Machine-learning estimates for materials that may not exist (not first-principles results).

1. Ba9H4FErN2O8 in P-1: ML-r2SCAN+rVV10 shifted to the HSE06 gap zero-frequency electronic birefringence Δn(0) 0.027
2. Cu2CaO4 in C2/c: ML-r2SCAN+U shifted to the HSE06 gap zero-frequency electronic birefringence Δn(0) 0.51
3. MgBa2BSbO3 in Cm: ML-r2SCAN+rVV10 shifted to the HSE06 gap zero-frequency electronic birefringence Δn(0) 0.170
4. Nb2PbSr2O8 in C2/c: ML-r2SCAN+U shifted to the HSE06 gap zero-frequency electronic birefringence Δn(0) 0.040
5. Ac2SnBr2 in R-3m: ML-r2SCAN shifted to the HSE06 gap + SOC zero-frequency electronic birefringence Δn(0) 0.76
6. TlFr2Sb in P21/m: ML-r2SCAN+rVV10 shifted to the HSE06 gap zero-frequency electronic birefringence Δn(0) 0.74
7. AlCaCsF6 in Imma: ML-r2SCAN+U shifted to the HSE06 gap zero-frequency electronic birefringence Δn(0) 0.0053
8. C9H14TaP3O5 in P-1: ML-r2SCAN+rVV10 shifted to the HSE06 gap zero-frequency electronic birefringence Δn(0) 0.142
9. B3Fe2Ga2O10 in Pc: ML-r2SCAN+U shifted to the HSE06 gap zero-frequency electronic birefringence Δn(0) 0.110
10. ScYCs2Te4 in Cc: ML-r2SCAN+rVV10 shifted to the HSE06 gap zero-frequency electronic birefringence Δn(0) 0.142
11. AcLa2SO8 in P2/m: ML-r2SCAN shifted to the HSE06 gap zero-frequency electronic birefringence Δn(0) 0.215
12. MgP2 in P21/c: ML-r2SCAN shifted to the HSE06 gap zero-frequency electronic birefringence Δn(0) 0.186
13. Li2GeBr4 in Cmmm: ML-r2SCAN shifted to the HSE06 gap + SOC zero-frequency electronic birefringence Δn(0) 0.043
14. CdTcO4Br in C2/m: ML-r2SCAN shifted to the HSE06 gap zero-frequency electronic birefringence Δn(0) 0.047
15. C8H24Sn2InP in P-1: ML-r2SCAN+rVV10 shifted to the HSE06 gap zero-frequency electronic birefringence Δn(0) 0.051
16. CuLaCaSeS2 in P-6: ML-r2SCAN shifted to the HSE06 gap zero-frequency electronic birefringence Δn(0) 0.077
17. MnCl2 in R-3m: ML-r2SCAN+U+rVV10 shifted to the HSE06 gap zero-frequency electronic birefringence Δn(0) 0.047
18. Y2CdSe4 in I-42m: ML-r2SCAN+rVV10 shifted to the HSE06 gap zero-frequency electronic birefringence Δn(0) 0.034
19. SrSe2 in I4/mmm: ML-r2SCAN+rVV10 shifted to the HSE06 gap zero-frequency electronic birefringence Δn(0) 1.01
20. Cl12H8Cu2N4S3 in P2/c: ML-r2SCAN+rVV10 shifted to the HSE06 gap zero-frequency electronic birefringence Δn(0) 0.189
21. UCr2S6 in P-31m: ML-r2SCAN+U shifted to the HSE06 gap zero-frequency electronic birefringence Δn(0) 0.36
22. Ca3Ge2O7 in P21/c: ML-r2SCAN shifted to the HSE06 gap zero-frequency electronic birefringence Δn(0) 0.0189
23. Cs5Li4Bi3 in R-3m: ML-r2SCAN+rVV10 shifted to the HSE06 gap zero-frequency electronic birefringence Δn(0) 0.081
24. Rb2Na2AlH7 in R-3m: ML-r2SCAN shifted to the HSE06 gap zero-frequency electronic birefringence Δn(0) 0.0118